The numbers that follow are not calculations or measurements: all are machine-learned estimates of what the specified method would give. Some random noise has been added.

The ML-predicted r²SCAN work of separation after relaxation for the Rh(001)/rutile-structured TiO2(110) stack with C at 0.68 monolayer coverage between the layers (remark: not checked against measurements) is 0.89 J/m2.
Next is a nearest-neighbor Mg(Si)–S(i) pair in zincblende Si0.5Ge0.5 (ordered arrangement of the alloy atoms), where ML-predicted HSE06 puts the binding energy for neutral pair from neutral constituents (energy cost of separating the pair) at about 1.4 eV.
The predicted relaxed work of separation (impurity left on the energetically preferred surface) for an overlayer of Pt(001) on β-silicon nitride-structured Si3N4(0001) with 0.50 ML of P at the buried interface (remark: not checked against measurements), using ML-predicted r²SCAN, is about 1.0 J/m2.
Within ML-predicted HSE06, the binding energy (positive if they attract) (between neutral defects) for a Cu-on-Ge substitution next to the B interstitial in zinc-blende SiGe (ordered alloy) comes to 3.57 eV.
Checked the ML-predicted r²SCAN segregation energy per atom (most stable interface position minus a position inside the semiconductor) for ScGe on Si(110) with interstitial Pd at the interface (remark: an idealized interface) and got about -1.8 eV.
With the ML-predicted r²SCAN functional, the work of separation (relaxed, with the impurity staying on whichever surface gives the lower energy) for the RuAl(110)/IrO2(110) interface with an amount of Cl equivalent to 0.80 ML (remark: not checked against measurements) works out to about 1.6 J/m2.
In this work, the interfacial dopant segregation energy for the Te_Si substitutional defect at the plane of contact between NbCo2Ga (relaxed from COD 1524143) and Si(001) (remark: an idealized interface) at the ML-predicted r²SCAN level is -1.9 eV.
Note on the Zr-vacancy pair (Zrᵢ–V_Ge) in diamond-cubic germanium (Fd-3m, #227): binding energy Eb (positive means attraction) for neutral pair from neutral constituents with ML-predicted HSE06 is 2.8 eV.
The entry for copper at the silicon position paired with tin at the germanium position in zincblende SiGe (ordered alloy) records the ML-predicted HSE06 E$_{bind}$ for neutral defects (isolated defects minus complex) as 0.2 eV.
